These notes report only estimates from a machine-learned model of what the named methods would give, not calculations or measurements. Some random noise has been added.

According to ML-predicted HSE06, the binding energy for an extra Cu atom between lattice sites and La on the Si sublattice in adjacent positions in the SiGe, ordered as zinc blende (the real alloy is random) lattice (remark: all defects neutral) equals about 1.94 eV.
Evaluating the total binding energy (neutral cluster relative to all its separate neutral parts, positive if bound) for the dopant-decorated vacancy CMg3V in germanium with ML-predicted HSE06 gives 2.8 eV.
Here the best-site segregation energy for H at an interstitial site at the interface of SiGe(110) with an overlayer of VGe2 (CrSi2 type) (remark: an idealized interface) is given by ML-predicted r2SCAN as -1.1 eV.
System: an interface holding 11.2 atoms/nm² of O between Cr(110) and rock salt-type NaF(001) (remark: this method failed a lab check: a work of adhesion's change between two substrates); functional: ML-predicted r2SCAN+rVV10; work of separation: 0.4 J/m².
Method: ML-predicted r2SCAN; property: interfacial segregation energy; structure: the Zn_Ge substitutional defect at the boundary between Ge(110) and a film of WSi2 (remark: an idealized interface); value: -0.9 eV.
The ML-predicted HSE06 result for the binding energy (separated minus paired, all defects neutral) of the nearest-neighbour configuration of an interstitial Ta atom and the Bi-on-O substitution in SnO2 is 0.07 eV.
The short answer is that the ML-predicted r2SCAN best-site segregation energy for the CoSi2/Ge(111) heterointerface hosting the Ga_Ge substitutional defect (remark: an idealized interface) is about 0.2 eV.
For the Nb_i defect at the boundary between Si(001) and a film of Zr2Ag (remark: an idealized interface), the segregation energy (minimum dopant energy over interface sites minus its energy within the semiconductor) expected from ML-predicted r2SCAN is -2.0 eV.
For a single H interstitial at the interface between amorphous TaYO4 and Si(001) (remark: an idealized interface; a learned potential made the glass), the best-site segregation energy (interface minus semiconductor interior) expected from ML-predicted r2SCAN is about -0.62 eV.
For the defect binding energy (pair and separate parts all uncharged, positive means bound) of the Pt_i defect in the first coordination shell of As at a site normally held by C in C (Fd-3m), ML-predicted HSE06 yields about 2.86 eV.
Entry for NiAl(110) bonded to N-ended ε-TaN-type TaN(11-21) with C at an areal density of 10.0 nm^-2 in between (remark: this method has passed no lab check, and failed one on pairs that react): ML-predicted r2SCAN+rVV10 separation energy per unit area (after relaxation, impurity kept on the side that minimizes the energy) = 2.8 J/m2.
Within ML-predicted HSE06, the sequential binding energy (energy with which the preformed neutral cluster holds one further neutral interstitial) for a single AsV defect in Ge (Fd-3m) after capturing one Hf atom in an interstitial position comes to 3.10 eV.
The ML-predicted r2SCAN+rVV10 number for the relaxed work of separation (cost per unit area of detaching the film, with the impurity on the more favourable face) of Cr(110) bonded to VC(001) (rock salt structure) with a sheet density of 9.1e14 P atoms per cm² in between (remark: this method has passed no lab check, and failed one on pairs that react) is about 0.8 J/m².
Method: ML-predicted HSE06; property: defect-defect binding energy; structure: Bi on the O sublattice adjacent to Ge at a site normally held by Al in Al2O3 (C2/m) (remark: all defects neutral); value: about 3.15 eV.
In the ML-predicted HSE06 description of substitutional Mn on the Ge site and one Zn atom in place of a host Ge atom on neighbouring sites in Ge (Fd-3m), the neutral-pair binding energy (positive when the pair is more stable than its separate neutral parts) is 0.2 eV.
We report the ML-predicted r2SCAN energy of segregation (dopant at the optimal interface site minus dopant in the semiconductor) for a single Ta interstitial at the interface of Mo (bcc) on SiGe(001) (remark: an idealized interface) as -2.6 eV.
The predicted bulk-to-interface transfer energy (dopant energy at the best interface site minus that in the semiconductor) for the Zn_Si substitutional defect at an interface site in the amorphous Sc0.9Al0.1O1.5/Si(001) stack (remark: an idealized interface; a learned potential made the glass), using ML-predicted r2SCAN, is about 0.22 eV.
Note that the ML-predicted r2SCAN segregation energy per dopant atom for substitutional Sn on the Ge site located at the Ge(001)/Tl (hcp) boundary (remark: an idealized interface) is -0.4 eV.
